Output of a DFT surrogate for possibly hypothetical materials (not first-principles results).

Crystal	Functional	Remark	Interfacial work of separation [J m-2]
Im-3m Mo(110) on Fd-3m ZrMo2(111)	ML-r2SCAN+rVV10	this method failed a lab check	5.59
P6_3/mmc VP(10-10)/F-43m CdS(100) interface, coincidence cell 2	ML-r2SCAN+rVV10	this method failed a lab check	1.17